According to an ML model of a dielectric-dependent hybrid + spin-orbit coupling, CaSn0.75Ge0.25O3/Ba0.5Ca0.5Sn0.25Ge0.75O3 on KTaO3(001) (remark: this method failed a lab check) has a hole barrier from the first layer into the second of -0.5 eV.
According to an ML model of a dielectric-dependent hybrid + spin-orbit coupling, the LaGaO3/SrxPb1−xHfO3 (x = 0.5) interface, strained to NdGaO3 (001) (remark: this method failed a lab check) has a hole barrier from the first layer into the second of -1.0 eV.
At the ML model of a dielectric-dependent hybrid + spin-orbit coupling level, the β-(InxGa1−x)2O3 (x = 0.125)/β-(AlxGa1−x)2O3 (x = 0.625) interface, strained to β-Al1.25In0.25Ga0.5O3 (001) (remark: this method failed a lab check) shows a hole barrier from the first layer into the second of 0.2 eV.
According to an ML model of a dielectric-dependent hybrid + spin-orbit coupling, the β-(AlxGa1−x)2O3 (x = 0.375)/β-ScGaO3 interface, strained to β-Al1.5In0.25Ga0.25O3 (010) (remark: this method failed a lab check) has a hole barrier from the first layer into the second of -0.1 eV.
At the ML model of a dielectric-dependent hybrid + spin-orbit coupling level, the CaSnO3/K0.5Na0.5Ta0.25Nb0.75O3 interface, strained to PrInS3 (001) (remark: this method failed a lab check) shows a hole barrier from the first layer into the second of -0.7 eV.
According to an ML model of a dielectric-dependent hybrid + spin-orbit coupling, the NaTaO3/KNbO3 interface, strained to K0.5Na0.5NbO3 (001) (remark: this method failed a lab check) has a hole barrier from the first layer into the second of -0.2 eV.
According to an ML model of a dielectric-dependent hybrid + spin-orbit coupling, the β-Al0.25In0.25Ga1.5O3/β-AlGaO3 interface, strained to β-Al0.75Ga1.25O3 (−201) (remark: this method failed a lab check) has a hole barrier from the first layer into the second of 0.4 eV.
At the ML model of a dielectric-dependent hybrid + spin-orbit coupling level, the β-Al0.75In0.5Ga0.75O3/β-Al0.25In0.5Ga1.25O3 interface, strained to β-Ga2O3 (010) (remark: this method failed a lab check) shows a hole barrier from the first layer into the second of -0.1 eV.